Estimated by a model fitted to DFT

## I4/mmm TiAl3(112) on P4/mbm Hf3Si2(110)
estimated r2SCAN+rVV10 results
work of separation: 3.46 J/m²

## tetragonal Si3Ge(112) [diamond structure (110)] covered by hexagonal ZrB2(10-11)
estimated r2SCAN+rVV10 results
remark: this method failed a lab check: work of separation
work of separation: 2.63 J/m²

## hexagonal Ru(0001) covered by hexagonal NiSb(10-10)
estimated r2SCAN+rVV10 results
work of separation: 2.44 J/m²

## hcp Os(10-11) covered by tetragonal Hf2Ge(101)
estimated r2SCAN+rVV10 results
work of separation: 4.92 J/m²

## P63/mmc Nb2GaC(0001) on Pnma PdGe(011)
estimated r2SCAN+rVV10 results
work of separation: 3.55 J/m²

## hexagonal NbSi2(10-10) covered by tetragonal Pt3Ge(101)
estimated r2SCAN+rVV10 results
work of separation: 3.61 J/m²

## rhombohedral Ba3As2O8(0001) covered by fcc Pt(110)
estimated r2SCAN+rVV10 results
remark: this method failed a lab check: work of separation
work of separation: 0.75 J/m²

## Fm-3m Ag(111) on P-4m2 InGaP2(100) [zincblende (110)]
estimated r2SCAN+rVV10 results
remark: this method failed a lab check: work of separation
work of separation: 1.22 J/m²

## ε-GaSe(0001) covered by hexagonal TaSi2(0001)
estimated r2SCAN+rVV10 results
remark: this method failed a lab check: work of separation
work of separation: 0.56 J/m²

## cubic ScF3(100) covered by cubic RuAl(100)
estimated r2SCAN+rVV10 results
remark: this method failed a lab check: work of separation
work of separation: 0.8 J/m²

## fcc Pd(100) covered by hexagonal Nb2GaC(10-10)
estimated r2SCAN+rVV10 results
work of separation: 3.25 J/m²

## half-Heusler NbFeSb(110) covered by cubic ZnSe(110)
estimated r2SCAN+rVV10 results
work of separation: 1.95 J/m²

## β-Ta2N(10-10) covered by C40 TaGe2(10-11)
estimated r2SCAN+rVV10 results
work of separation: 3.34 J/m²

## rhombohedral Al2O3(0001) covered by cubic Li2Te(111)
estimated r2SCAN+rVV10 results
work of separation: 1.79 J/m²

## cubic SrO(100) covered by tetragonal CoPt(001)
estimated r2SCAN+rVV10 results
remark: this method failed a lab check: work of separation
work of separation: 0.81 J/m²

## hexagonal LaGa2(0001) covered by tetragonal Ni3P(110)
estimated r2SCAN+rVV10 results
work of separation: 2.7 J/m²